{"formula": "trigonal La9Mg3Sc12O4", "sg": "P-3m1", "xc": "ML-DFT (r2SCAN)", "bulk elastic modulus [GPa]": 53}
{"formula": "hexagonal LiBaAs", "sg": "P-6m2", "case": "Si_As", "xc": "ML-r2SCAN+rVV10 with HSE06 band edges", "remark": "further charges may be stable", "acceptor ionization energy (0/−) [eV]": 0.63}
{"formula": "C10H11N3O3", "sg": "Cc", "case": "(010) surface, from the bulk band edges", "xc": "ML-DFT (r2SCAN)", "ionisation energy [eV]": 5.47}
{"formula": "Cs2LiMnS4", "sg": "Fddd", "xc": "ML-r2SCAN+rVV10", "average electron effective mass [mₑ]": 3.2}
{"formula": "1L ZrSe3 contacted by NbS2", "xc": "ML-r2SCAN+rVV10", "unrelaxed work of separation W_sep [J/m^2]": 0.33}
{"formula": "orthorhombic Mg2Ge2B4PdAu", "sg": "Pmmm", "xc": "ML-DFT (r2SCAN)", "ρ(300 K) [micro-ohm cm]": 21.7}
{"formula": "amorphous Ga11Ge16Sb41Se32 (at.%)", "xc": "ML-r2SCAN+rVV10", "remark": "a learned potential made the glass", "formation energy per atom (E_form) [eV/atom]": -0.12}
{"formula": "monoclinic In10SnS14", "sg": "Pm", "case": "In_Sn, under the most favorable growth conditions for the defect", "xc": "ML-r2SCAN+rVV10 with HSE06 band edges", "remark": "further charges may be stable", "E_form (E_F at midgap) [eV]": 0.35}
{"formula": "In0.6875Ga0.3125As0.25Sb0.75/In0.1875Al0.75Ga0.0625As0.8125Sb0.1875 heterostructure, strained to InP (001)", "xc": "ML-HSE06 + SOC", "remark": "this method failed a lab check", "valence band step from In0.1875Al0.75Ga0.0625As0.8125Sb0.1875 to In0.6875Ga0.3125As0.25Sb0.75 [eV]": 1.03}
{"formula": "tetragonal Zr3Ru4Ge4", "sg": "I-42m", "case": "(101) surface", "xc": "ML-DFT (r2SCAN)", "surface energy per unit area [J/m^2]": 1.83}
{"formula": "tetragonal KNiIn6", "sg": "P4/mmm", "case": "(102) surface", "xc": "ML-DFT (r2SCAN)", "WF [eV]": 3.74}
{"formula": "amorphous C73Si27 (mass density 2.236 g cm⁻³)", "xc": "ML-DFT (r2SCAN)", "remark": "a learned potential made the glass", "static dielectric constant": 13.4}